All results below come from a machine-learned surrogate that estimates what the named method would give; none is a calculation or measurement. Some random noise has been added.

In this work, the total complex binding energy (summed formation energies of the neutral constituents minus that of the neutral cluster) for the dopant-decorated vacancy S3PV in germanium at the ML-predicted HSE06 level is 8.0 eV.
With exchange and correlation described by ML-predicted HSE06, the cumulative binding energy for a vacancy decorated with three Mg and one Be on adjacent substitutional sites in Si (remark: all defects neutral) is 6.1 eV.
The neutral-interstitial binding energy obtained with ML-predicted HSE06 for the defect in Si (Fd-3m) made by adding a single C interstitial to the vacancy-centred B3V cluster is 3.5 eV.
The pair stabilization energy (energy saved by combining two neutral defects into a neutral complex) that ML-predicted HSE06 assigns to a single Na interstitial with substitutional Si as its nearest neighbour in Ge (Fd-3m) is -0.08 eV.
Using ML-predicted HSE06, we find that the neutral binding energy (referenced to the two isolated neutral defects, positive if pairing is favoured) for Cd on the Si sublattice directly beside the Zr_Si substitutional defect in SiGe (F-43m) is 0.87 eV.
Density functional theory with ML-predicted HSE06 puts the defect binding energy (pair and separate parts all uncharged, positive means bound) for the nearest-neighbour configuration of a substitutional Sc atom and interstitial Mn in silicon at 2.1 eV.
The predicted pair stabilization energy (energy saved by combining two neutral defects into a neutral complex) for a pair of adjacent defects in SiGe comprising an extra Ta atom between lattice sites and an interstitial Ag atom, using ML-predicted HSE06, is about 0.72 eV.
Our ML-predicted HSE06 estimate of the pair binding energy (energy of the isolated neutral defects minus that of the neutral pair) for the nearest-neighbour configuration of one O atom in place of a host Ge atom and one Mn atom in an interstitial position in SiGe, ordered as zinc blende (the real alloy is random) is 2.0 eV.
The ML-predicted HSE06 binding energy (neutral pair relative to its separate neutral parts, positive if bound) for Ge containing the N_Ge substitutional defect and one Zn atom in an interstitial position as nearest neighbours is 2.8 eV.
